Machine-learning estimates, not calculations

Calculations on a complex of Li incorporated on the Hf sublattice and Na at an interstitial site (Li_{Hf}–Na_{i}) in monoclinic hafnia with ML-HSE06 hybrid DFT yield a binding energy (positive if they attract) (Li_Hf(-3) + Na_i(+1) → Li_Hf–Na_i(-2)) of 1.98 eV.
With surrogate HSE06 hybrid DFT, we obtain for Sc on Zr's site next to a vacancy of Zr in monoclinic ZrO2 in P21/c a binding energy (positive if they attract) (Sc_Zr(-1) + v_Zr(0) → Sc_Zr–v_Zr(-1)) of 0.22 eV.
Calculations on a complex of Na incorporated on the Ge sublattice and Li at an interstitial site (Na_{Ge}–Li_{i}) in alpha-quartz germania with ML-predicted HSE06 hybrid DFT yield a binding energy (positive if they attract) (Na_Ge(-2) + Li_i(+1) → Na_Ge–Li_i(-1)) of 2.43 eV.
With ML-HSE06 hybrid DFT, we obtain for a complex of K incorporated on the B sublattice and P incorporated on the B sublattice (K_{B}–P_{B}) in hexagonal boron nitride a binding energy (positive if they attract) (K_B(-2) + P_B(+2) → K_B–P_B(0)) of 3.98 eV.
With ML-estimated HSE06 hybrid DFT, we obtain for a complex of N incorporated on the O sublattice and P incorporated on the O sublattice (N_{O}–P_{O}) in theta-aluminum oxide a binding energy (positive if they attract) (N_O(+1) + P_O(+1) → N_O–P_O(+2)) of 2.97 eV.
With ML-HSE06 hybrid DFT, we obtain for a complex of Al incorporated on the La sublattice and F at an interstitial site (Al_{La}–F_{i}) in hexagonal lanthana a binding energy (positive if they attract) (Al_La(0) + F_i(0) → Al_La–F_i(0)) of 0.38 eV.
Calculations on a complex of P incorporated on the O sublattice and a Zn-on-O antisite (P_{O}–Zn_{O}) in IGZO in No. 10 (modeled as an ordered alloy) with surrogate HSE06 hybrid DFT yield a binding energy (positive if they attract) (P_O(-1) + Zn_O(0) → P_O–Zn_O(-1)) of 1.23 eV.
With estimated HSE06 hybrid DFT, we obtain for a complex of Na incorporated on the Ga sublattice and Si incorporated on the Ga sublattice (Na_{Ga}–Si_{Ga}) in gallium(III) nitride a binding energy (positive if they attract) (Na_Ga(-1) + Si_Ga(+1) → Na_Ga–Si_Ga(0)) of 0.84 eV.
With ML-estimated HSE06 hybrid DFT, we obtain for a complex of Be incorporated on the Si sublattice and K at an interstitial site (Be_{Si}–K_{i}) in low quartz (silicon dioxide) a binding energy (positive if they attract) (Be_Si(-1) + K_i(+1) → Be_Si–K_i(0)) of 1.9 eV.
Calculations on a complex of an In vacancy and Cl at an interstitial site (V_{In}–Cl_{i}) in indium(III) phosphide with ML-HSE06 hybrid DFT yield a binding energy (positive if they attract) (Fermi level at mid-gap) of 2.08 eV.
With surrogate HSE06 hybrid DFT, we obtain for a complex of a substitutional Mo atom and a substitutional Zn atom (Mo_{Si}–Zn_{Si}) in silicon a binding energy (positive if they attract) (Mo_Si(+2) + Zn_Si(-1) → Mo_Si–Zn_Si(+1)) of 1.77 eV.
Calculations on a complex of Fe incorporated on the Hf sublattice and a Zr vacancy (Fe_{Hf}–V_{Zr}) in ordered Hf0.5Zr0.5O2 in No. 7 (modeled as an ordered alloy) with ML-estimated HSE06 hybrid DFT yield a binding energy (positive if they attract) (Fe_Hf(-2) + v_Zr(-4) → Fe_Hf–v_Zr(-6)) of -0.91 eV.